* In₂SeSO (P2₁, No. 4): ML-DFT (r2SCAN) bulk modulus K 38.4 GPa
* film of Pt₂Te₃ on CdZnTe₂(110): ML-DFT (r2SCAN) interface energy 0.65 J m⁻²
* film of V₃Rh on AlGaSb₂(001): ML-r2SCAN with HSE06 band edges (remark: this method failed a lab check) n-type SBH 0.60 eV
* CaLaAg₂ (P4/mmm, No. 123), Ag–La antisite pair, charge: 0: ML-DFT (r2SCAN) antisite pair formation energy (nearby sites) 1.43 eV
* ZnSiAsP (I2₁2₁2₁, No. 24), germanium replacing silicon: ML-r2SCAN with HSE06 band edges (remark: further charges may be stable) charge-state transition level (+/0) referenced to the VBM 0.01 eV
* Bi₆Ir₂S₃Se (C2/m, No. 12): ML-hybrid DFT (HSE06) estimated E_gap 0.00 eV
* KAcTe2 (P63/mmc): ML-r2SCAN+rVV10 heat of formation -1.74 eV per atom
* Ca₃Y₂Sb₄ (Pna2₁, No. 33), carbon replacing antimony: ML-r2SCAN with HSE06 band edges (remark: further charges may be stable) charge-state transition level (+/0) referenced to the VBM 0.01 eV
* tin(100)/yttrium fluoride (010): ML-r2SCAN+rVV10 with HSE06 band edges n-type SBH 3.74 eV
* glassy MgO–Nb₂O₅ (85.7 mol% MgO, 14.3 mol% Nb₂O₅): ML-r2SCAN+rVV10 (remark: a learned potential made the glass) E_form -2.92 eV per atom
* P63/mmc Os(10-11) on Pn-3m SiC2N4(111): ML-r2SCAN+rVV10 with HSE06 band edges (remark: this method failed a lab check) n-type SBH 2.98 eV
* melt-quenched amorphous Fe₄₁Al₂₈Co₂₅Zr₆ (at.%): ML-DFT (r2SCAN) (remark: a learned potential made the glass) material density 6.50 g/cm^3